Machine-learning estimates for materials that may not exist (not first-principles results)

Formula	Symmetry	Method	ΔHf [eV/atom]
rhombohedral Ba2Rh2Ga	R-3m, #166	ML-DFT (r2SCAN)	-0.49
monoclinic Mg2MnRuN4	C2/m, #12	ML-DFT (r2SCAN)	-0.55
trigonal HfHgB	P-3m1, #164	ML-DFT (r2SCAN)	-0.56
tetragonal Y4Hf2Mn9ZnGe6C	P4/mmm, #123	ML-DFT (r2SCAN)	-0.53
orthorhombic Nb2Ru3Sn	Cmmm, #65	ML-DFT (r2SCAN)	-0.25
tetragonal Sc5Ni4Mg	P4/mmm, #123	ML-DFT (r2SCAN)	-0.38
tetragonal La3Ni4	P4/mcc, #124	ML-DFT (r2SCAN)	-0.22
CsLiPu2Te3S4	Pmn21	ML-r²SCAN+rVV10	-1.32
tetragonal CuAu4Zn3	I4/mmm, #139	ML-DFT (r2SCAN)	-0.18
tetragonal Hf2NbAgN	I41md, #109	ML-DFT (r2SCAN)	-0.74
tetragonal CaNbPd6	P4/mmm, #123	ML-DFT (r2SCAN)	-0.52
hexagonal Hf6CrTe2	P-62m, #189	ML-DFT (r2SCAN)	-0.30